Pd3Pt in Pm-3m, paired Pd-on-Pt and Pt-on-Pd antisites, charge: 0
functional: ML-DFT (r2SCAN)
energy required to interchange two atoms on nearby lattice sites: 0.20 eV